formula & space group & system & theory & remark & result \\
\hline
Co$_{2}$P$_{2}$O$_{5}$ & P$\bar{1}$ & - & ML-r²SCAN+U & - & modulus of rigidity 28.3 GPa \\
FeAsS$_{3}$ & C2/m & - & ML-r²SCAN+rVV10 & - & electron effective mass 3.4 m_0 \\
GdScGa intermetallic & I4/mmm & (114) surface & ML-DFT-r2SCAN & - & E$_{ads}$(H) from r2SCAN -1.16 eV \\
Y5Al3ZnGa2 & P4/nmm & - & ML-DFT-r2SCAN & - & bulk elastic modulus 70 GPa \\
K$_{10}$As$_{2}$S$_{3}$ & P4/mmm & - & ML-HSE06+D3 & - & estimated energy band gap 0.95 eV \\
B$_{5}$O$_{6}$(AsO$_{4}$) & P1 & neutral O vacancy (V$_\text{O}$), O-rich & ML-DFT-r2SCAN & - & defect formation energy 2.52 eV \\
Au(100) contact to BiOI monolayer & - & - & ML-r²SCAN+rVV10 with HSE06 band edges & this method failed a lab check & n-type Schottky barrier height -0.31 eV \\
Sm2SiO4Te & P2/m & - & ML-DFT-HSE06 & - & high-frequency dielectric constant 5.02 \\
Pd$_{2}$Si/InAlAs$_{2}$(110) & - & - & ML-r²SCAN with HSE06 band edges & this method failed a lab check & n-type Schottky barrier height 0.59 eV \\
two-layer MnPS$_{4}$ slab & - & - & ML-r²SCAN+rVV10 & this method failed a lab check & W$_{sep}$ 0.256 J/m2 \\
ZrOsP (zirconium osmium phosphide) & P$\bar{6}$2m & (10$\bar{1}$1) surface & ML-DFT-r2SCAN & - & surface formation energy 1.97 J/m2 \\
Cu$_{2}$GaAlS$_{4}$ (copper gallium aluminum sulfide) & C2/c & - & ML-DFT-HSE06 & - & high-frequency dielectric constant 5.99 \\
glassy B$_{7}$Ge$_{93}$ (mass density 3.399 g cm⁻³) & - & - & ML-r²SCAN+rVV10 & a learned potential made the glass & Young's modulus E 178 GPa \\
RbEuSn$_{2}$Bi$_{2}$ intermetallic & P3m1 & - & ML-DFT-HSE06 & - & estimated energy band gap 0.00 eV \\
manganese tetrathiomolybdate & I4/mmm & - & ML-r²SCAN+rVV10 & - & estimated energy band gap 0.00 eV \\
amorphous Si66Ca34 oxynitride with 37% N & - & - & ML-r²SCAN+rVV10 & a learned potential made the glass & formation energy per atom -2.41 eV per atom \\
Ag$_{2}$MgSnS$_{4}$ (silver magnesium tin sulfide) & I$\bar{4}$ & Sr incorporated on the Ag sublattice (Sr$_\text{Ag}$), at the chemical potential limit most favorable to the defect & ML-r²SCAN with HSE06 band edges & further charges may be stable & defect formation energy E^f for a mid-gap Fermi level 0.94 eV \\
Sr$_{3}$VSb$_{3}$ (strontium vanadium antimonide) & P2$_{1}$/c & C incorporated on the Sb sublattice (C$_\text{Sb}$) & ML-r²SCAN with HSE06 band edges & further charges may be stable & (0/-) level relative to the valence band maximum 0.43 eV \\
K$_{2}$UZr$_{2}$Se$_{6}$ (potassium uranium zirconium selenide) & C2/m & - & ML-r²SCAN+rVV10 & - & modulus of rigidity 22.4 GPa \\
Li3YSc2Se6 & C2/m & - & ML-DFT-r2SCAN & - & valence-band hole effective mass 0.63 m_0 \\
Ba$_{3}$SiO$_{5}$(001) covered by rhombohedral Ga$_{2}$O$_{3}$(10$\bar{1}$1) & - & - & ML-r²SCAN+rVV10 with HSE06 band edges & - & VBM of the film relative to the substrate -2.69 eV \\
CaNbO3 & P-1 & (001) surface & ML-DFT-r2SCAN & - & surface formation energy 1.00 J/m2 \\
Fe$_{7}$ScMo$_{12}$O$_{48}$ (iron scandium molybdenum oxide) & P1 & - & ML-r²SCAN+U & - & formation energy -1.95 eV per atom \\
Li$_{6}$TaVS$_{8}$ (lithium tantalum vanadium sulfide) & I4/mcm & - & ML-DFT-r2SCAN & - & static dielectric constant 9.1 \\